Values estimated by a neural network for known or invented materials (not calculations).

Na2Mn3F8 (R-3m) was studied in ML-r2SCAN+U, where its electron effective mass m* equals 0.6 mₑ.
Within ML-r2SCAN, MgZnOTe (Pnma, orthorhombic) is found to have an electron effective mass m* of 0.21 mₑ.
ThMg6TiSe5O5 (Cm, monoclinic) was studied in ML-r2SCAN, where its electron effective mass m* equals 4 mₑ.
C24H12N2S2 (P-1, triclinic) was studied in ML-r2SCAN+rVV10, where its electron effective mass m* equals 3 mₑ.
Ba2LaNbO6 (P21/c, monoclinic) was studied in ML-r2SCAN, where its electron effective mass m* equals 0.9 mₑ.
Within ML-r2SCAN+rVV10, Rb2GaSb2 (Cmcm, orthorhombic) is found to have an electron effective mass m* of 0.6 mₑ.
Ba4PtS3 (Pm-3m) was studied in ML-r2SCAN, where its electron effective mass m* equals 0.5 mₑ.
Within ML-r2SCAN, Dy3NiSbSe7 (P63, hexagonal) is found to have an electron effective mass m* of 1.9 mₑ.
Within ML-r2SCAN+rVV10, Cs8Pb7ZnO12 (R3, rhombohedral) is found to have an electron effective mass m* of 1.0 mₑ.
AlHS (Pbca, orthorhombic) was studied in ML-r2SCAN, where its electron effective mass m* equals 0.7 mₑ.
Within ML-r2SCAN+rVV10, C9H13IO4 (P21/c, monoclinic) is found to have an electron effective mass m* of 7 mₑ.
Na2YIO6 (P21/c, monoclinic) was studied in ML-r2SCAN, where its electron effective mass m* equals 0.7 mₑ.
Within ML-r2SCAN+U, BaFeCo3Ni3F23 (R-3m, rhombohedral) is found to have an electron effective mass m* of 9 mₑ.
K2HfCl4Br2 (C2/m, monoclinic) was studied in ML-r2SCAN+rVV10, where its electron effective mass m* equals 2.0 mₑ.
Cs12MgV2P6O27 (Pcca, orthorhombic) was studied in ML-r2SCAN, where its electron effective mass m* equals 28 mₑ.
Na3YSe2F2 (Pnma, orthorhombic) was studied in ML-r2SCAN, where its electron effective mass m* equals 1.0 mₑ.
Within ML-r2SCAN, YNaOSe (P4/nmm) is found to have an electron effective mass m* of 0.5 mₑ.
Within ML-r2SCAN, InAlTeO6 (P-31c) is found to have an electron effective mass m* of 0.3 mₑ.
Within ML-r2SCAN+rVV10, C10H8Cl2N2Rh (C2/c) is found to have an electron effective mass m* of 9 mₑ.
Within ML-r2SCAN, LN (LiNbO3) (Cmcm, orthorhombic) is found to have an electron effective mass m* of 0.6 mₑ.
Within ML-r2SCAN, Cs2KTl2InO6 (P-1) is found to have an electron effective mass m* of 0.4 mₑ.
Within ML-r2SCAN+rVV10, without spin-orbit coupling, over all directions, (SbAg3)(Ag2S)7(Sb4S4)4 (P1) is found to have an electron effective mass m* of 0.7 mₑ.
Within ML-r2SCAN, TbCuSnS3 (P21/c, monoclinic) is found to have an electron effective mass m* of 0.6 mₑ.
KTaO2(SeO3) (Pbcm, orthorhombic) was studied in ML-r2SCAN, where its electron effective mass m* equals 1.2 mₑ.
Within ML-r2SCAN, GeO (R-3m) is found to have an electron effective mass m* of 0.5 mₑ.
SrSi2O5 (Cmcm, orthorhombic) was studied in ML-r2SCAN, where its electron effective mass m* equals 0.5 mₑ.
Within ML-r2SCAN, VAsAuCl7OF3 (Imma, orthorhombic) is found to have an electron effective mass m* of 8 mₑ.
BaSrZnBi2 (Cmc21, orthorhombic) was studied in ML-r2SCAN+rVV10, where its electron effective mass m* equals 0.21 mₑ.
Within ML-HSE06 with spin-orbit coupling where it matters, over all directions, AgIn2AsSe2 (I-4m2) is found to have an electron effective mass m* of 0.06 mₑ.
Within ML-r2SCAN+rVV10, NaLiSc2Te4 (P1, triclinic) is found to have an electron effective mass m* of 0.7 mₑ.
Cs2CuMoS4 (Fddd, orthorhombic) was studied in ML-r2SCAN+rVV10, where its electron effective mass m* equals 5 mₑ.
LiNa3Ga4Ge4O16 (P21, monoclinic) was studied in ML-r2SCAN, where its electron effective mass m* equals 0.4 mₑ.